Q: What does ML-HSE06 + SOC give for InAs0.0625P0.9375/In0.3125Ga0.6875Sb, coherently strained to (001)-oriented InAs0.75P0.25 (remark: this method failed a lab check)?
A: The valence band offset of the first layer with respect to the second layer is -1.06 eV.

Task: estimate the ML-HSE06 + SOC result for In0.25Ga0.75P/Al0.5Ga0.5As0.125Sb0.875, coherently strained to (110)-oriented Ge (remark: this method failed a lab check).
Answer: valence band offset of the first layer with respect to the second layer -1.27 eV

Q: What does ML-HSE06 + SOC give for gallium arsenide/In0.1875Al0.1875Ga0.625As0.4375P0.5625, coherently strained to (001)-oriented GaAs0.0625P0.9375 (remark: this method failed a lab check)?
A: The valence band offset of the first layer with respect to the second layer is 0.39 eV.

Task: estimate the ML-HSE06 + SOC result for Al0.1875Ga0.8125As/GaAs0.5Sb0.5, coherently strained to (110)-oriented ZnSe (remark: this method failed a lab check).
Answer: valence band offset of the first layer with respect to the second layer -0.79 eV

Q: What does ML-HSE06 + SOC give for In0.75Al0.25As/AlAs0.125P0.4375Sb0.4375 on In0.27Ga0.73As(110) (remark: this method failed a lab check)?
A: The valence band offset of the first layer with respect to the second layer is 0.20 eV.

Q: What does ML-HSE06 + SOC give for Al0.5625Ga0.4375As/gallium arsenide, coherently strained to (001)-oriented AlP (remark: this method failed a lab check)?
A: The valence band offset of the first layer with respect to the second layer is -0.34 eV.

Q: What does ML-HSE06 + SOC give for gallium antimonide/gallium antimonide, coherently strained to (001)-oriented InP (remark: this method failed a lab check)?
A: The valence band offset of the first layer with respect to the second layer is 0.00 eV.

Q: What does ML-HSE06 + SOC give for In0.6875Ga0.3125As/zinc telluride, coherently strained to (001)-oriented InAs0.625Sb0.375 (remark: this method failed a lab check)?
A: The valence band offset of the first layer with respect to the second layer is 0.24 eV.

Q: What does ML-HSE06 + SOC give for gallium phosphide/Cd0.4375Mg0.5625S0.25Se0.75, coherently strained to (001)-oriented GaP (remark: this method failed a lab check)?
A: The valence band offset of the first layer with respect to the second layer is 0.66 eV.

Q: What does ML-HSE06 + SOC give for Hg0.125Mg0.875Te/Al0.4375Ga0.5625As, coherently strained to (110)-oriented GaAs (remark: this method failed a lab check)?
A: The valence band offset of the first layer with respect to the second layer is 0.16 eV.

Q: What does ML-HSE06 + SOC give for In0.9375Al0.0625As/In0.25Ga0.75Sb, coherently strained to (110)-oriented GaAs (remark: this method failed a lab check)?
A: The valence band offset of the first layer with respect to the second layer is -0.90 eV.

Q: What does ML-HSE06 + SOC give for Si0.6875Ge0.3125/Ge0.9375Sn0.0625, coherently strained to (001)-oriented Si0.5Ge0.5 (remark: this method failed a lab check)?
A: The valence band offset of the first layer with respect to the second layer is -0.78 eV.

Q: What does ML-HSE06 + SOC give for GaAs0.625P0.375/GaAs0.5Sb0.5, coherently strained to (110)-oriented GaP (remark: this method failed a lab check)?
A: The valence band offset of the first layer with respect to the second layer is -0.92 eV.

Task: estimate the ML-HSE06 + SOC result for germanium/germanium, coherently strained to (001)-oriented Si0.25Ge0.75 (remark: this method failed a lab check).
Answer: valence band offset of the first layer with respect to the second layer 0.00 eV

Task: estimate the ML-HSE06 + SOC result for In0.6875Al0.3125As0.1875P0.8125/In0.8125Ga0.1875P, coherently strained to (001)-oriented InAs (remark: this method failed a lab check).
Answer: valence band offset of the first layer with respect to the second layer -0.06 eV

Q: What does ML-HSE06 + SOC give for Al0.125Ga0.875P0.5Sb0.5/Al0.5625Ga0.4375P, coherently strained to (110)-oriented Ge (remark: this method failed a lab check)?
A: The valence band offset of the first layer with respect to the second layer is 1.03 eV.

Task: estimate the ML-HSE06 + SOC result for In0.875Ga0.125As/aluminum antimonide, coherently strained to (001)-oriented InP (remark: this method failed a lab check).
Answer: valence band offset of the first layer with respect to the second layer -0.35 eV

Q: What does ML-HSE06 + SOC give for In0.4375Al0.5625As0.5Sb0.5/gallium antimonide, coherently strained to (110)-oriented GaSb (remark: this method failed a lab check)?
A: The valence band offset of the first layer with respect to the second layer is -0.53 eV.

Q: What does ML-HSE06 + SOC give for In0.9375Ga0.0625P0.4375Sb0.5625/indium arsenide, coherently strained to (001)-oriented GaSb (remark: this method failed a lab check)?
A: The valence band offset of the first layer with respect to the second layer is 0.37 eV.

Task: estimate the ML-HSE06 + SOC result for Si0.34375Ge0.65625/Si0.40625Ge0.53125Sn0.0625, coherently strained to (001)-oriented Si0.75Ge0.25 (remark: this method failed a lab check).
Answer: valence band offset of the first layer with respect to the second layer -0.09 eV

Q: What does ML-HSE06 + SOC give for Hg0.3125Mg0.6875S0.625Te0.375/In0.0625Al0.9375As, coherently strained to (001)-oriented InAs (remark: this method failed a lab check)?
A: The valence band offset of the first layer with respect to the second layer is -0.54 eV.

Q: What does ML-HSE06 + SOC give for Al0.8125Ga0.1875As/In0.4375Al0.25Ga0.3125As0.125P0.875 on Al0.3125Ga0.6875P(001) (remark: this method failed a lab check)?
A: The valence band offset of the first layer with respect to the second layer is 0.10 eV.

Task: estimate the ML-HSE06 + SOC result for In0.4375Ga0.5625As0.625P0.375/In0.125Al0.875As, coherently strained to (001)-oriented GaAs (remark: this method failed a lab check).
Answer: valence band offset of the first layer with respect to the second layer 0.37 eV

Task: estimate the ML-HSE06 + SOC result for MgS0.4375Se0.5625/GaAs0.8125P0.1875 on GaAs(001) (remark: this method failed a lab check).
Answer: valence band offset of the first layer with respect to the second layer -1.93 eV

Task: estimate the ML-HSE06 + SOC result for Zn0.5625Cd0.4375S/AlAs0.875P0.125 on InP(001) (remark: this method failed a lab check).
Answer: valence band offset of the first layer with respect to the second layer -0.92 eV

Q: What does ML-HSE06 + SOC give for AlP0.625Sb0.375/Al0.3125Ga0.6875As, coherently strained to (001)-oriented Al0.25Ga0.75As (remark: this method failed a lab check)?
A: The valence band offset of the first layer with respect to the second layer is 0.14 eV.

Q: What does ML-HSE06 + SOC give for In0.625Al0.375As0.5P0.5/In0.375Al0.625P, coherently strained to (110)-oriented GaP0.6875Sb0.3125 (remark: this method failed a lab check)?
A: The valence band offset of the first layer with respect to the second layer is 0.59 eV.

Task: estimate the ML-HSE06 + SOC result for In0.375Ga0.625As/InAs0.75P0.25 on InP(110) (remark: this method failed a lab check).
Answer: valence band offset of the first layer with respect to the second layer -0.02 eV

Q: What does ML-HSE06 + SOC give for In0.75Al0.25P/Ga0.5Al0.5As, coherently strained to (001)-oriented AlAs0.4375P0.5625 (remark: this method failed a lab check)?
A: The valence band offset of the first layer with respect to the second layer is -0.25 eV.

Task: estimate the ML-HSE06 + SOC result for In0.125Ga0.875As/In0.5625Al0.4375P, coherently strained to (001)-oriented InP (remark: this method failed a lab check).
Answer: valence band offset of the first layer with respect to the second layer 0.66 eV

Task: estimate the ML-HSE06 + SOC result for MgS0.4375Se0.5625/Al0.375Ga0.625As, coherently strained to (001)-oriented In0.25Ga0.75As (remark: this method failed a lab check).
Answer: valence band offset of the first layer with respect to the second layer -1.95 eV

Task: estimate the ML-HSE06 + SOC result for GaAs0.1875P0.8125/Hg0.0625Zn0.9375S0.8125Te0.1875, coherently strained to (001)-oriented GaAs (remark: this method failed a lab check).
Answer: valence band offset of the first layer with respect to the second layer 0.51 eV